Predictions of a model fitted to DFT for known or invented materials.

When La5YO6Te3 (space group Imm2) is calculated with ML-r²SCAN+rVV10, the E_form is -3.32 eV atom⁻¹.
When GeSi₂O₂ (space group P2₁) is calculated with ML-r²SCAN, the estimated electronic band gap is 1.23 eV.
We ran ML-r²SCAN and r²SCAN+rVV10 on C8H14I2N2 (space group I212121) and found that its ε(0) is 4.33.
We ran ML-r²SCAN on a learned potential's paths on vacancy-mediated W self-diffusion in W₃PdPr (space group I4mm) (path: the easiest) and found that its barrier height for migration is 2.18 eV.
When Bi₄Se₅S (space group C2/m) is calculated with ML-r²SCAN+rVV10 (remark: without LO-TO splitting), the highest phonon wavenumber at q = 0 (without LO–TO splitting) is 216 1/cm.
We ran ML-r²SCAN on AlNi₁₅Ti₄ (space group P4/mmm) and found that its E_form is -0.45 eV atom⁻¹.
We ran ML-LDA on a (331)-oriented ScHg₂Er surface (space group Fm3̄m) and found that its electron work function is 3.91 eV.
When a (0001)-oriented Pt₃Mg₂Sc₃ surface (space group P6₃/mcm) is calculated with ML-r²SCAN, the surface formation energy is 1.20 J m-2.
We ran ML-r²SCAN with HSE06 band edges on Ta₅As₄ deposited on 6H-SiC(0001) (remark: this method failed a lab check) and found that its n-type barrier height is 0.80 eV.
When antisite O on the Ga sublattice in Ga₂O₃ (gallium sesquioxide) (space group Cc) (at the chemical potential limit most favorable to the defect) is calculated with ML-r²SCAN+rVV10 with HSE06 band edges (remark: further charges may be stable), the defect formation energy E^f for a mid-gap Fermi level is 5.81 eV.
We ran ML-r²SCAN on the PbRu/a-Al₂O₃ interface (remark: a learned potential made the glass; this method failed a lab check) and found that its metal gate effective work function is 4.14 eV.
When crystalline Al3Tc on amorphous ZrO2 with 7 O/nm² between them is calculated with ML-r²SCAN (remark: a learned potential made the glass; this method failed a lab check), the metal gate effective work function is 3.61 eV.
When Be₃SiB₂ (space group P4₂/nmc) is calculated with ML-r²SCAN+U and HSE06, the high-frequency dielectric constant ε_∞ is 10.4.
We ran ML-r²SCAN+rVV10 with HSE06 band edges on Ba₂ZrO₄(001) covered by NaCl(100) and found that its VBM of NaCl relative to Ba₂ZrO₄ is -1.46 eV.
We ran ML-r²SCAN with HSE06 band edges on Ni at the Zn position in ZnV₂O₆ (zinc metavanadate) (space group Pbcn) (at the chemical potential limit most favorable to the defect) (remark: further charges may be stable) and found that its defect formation energy E^f for a mid-gap Fermi level is 0.00 eV.
When (SiO₂)₀.₈₈(MgO)₀.₁₂ glass is calculated with an ML model of a learned potential, the mass density is 2.24 g/cm^3.
When Ge₁₇Te₄₀S₄₃ glass (at.%) is calculated with ML-r²SCAN+rVV10 (remark: a learned potential made the glass), the formation energy E_f is -0.07 eV atom⁻¹.
We ran ML-r²SCAN on the Cd₃Pb/a-HfO₂ interface (remark: a learned potential made the glass) and found that its W_sep (unrelaxed) is 0.44 J m-2.
When AlCd₂SbO₆ (space group P2₁/c) is calculated with ML-r²SCANh, the ε(0) is 17.3.
When WCs₄O₄ (space group P4₂/nmc) is calculated with ML-r²SCAN+rVV10, the effective mass (holes) is 4.7 m₀.
When an interstitial H atom in Si₂B₂O₇ (space group C2/m) is calculated with ML-r²SCAN with HSE06 band edges (remark: further charges may be stable), the transition level ε(0/1+) measured from the VBM is 4.57 eV.
When a (100)-oriented AlCo₃Cu₄B₄Ru₂ surface (space group F4̄3m) is calculated with ML-r²SCAN, the surface formation energy is 2.24 J m-2.
When a (106)-oriented AuAlCaO₄ surface (space group P2/m) is calculated with ML-r²SCAN, the surface formation energy is 0.93 J m-2.
When MgWO₄ (magnesium wolframate) (space group I4₁/amd) is calculated with ML-GGA-PBEsol, the E_form is -2.37 eV atom⁻¹.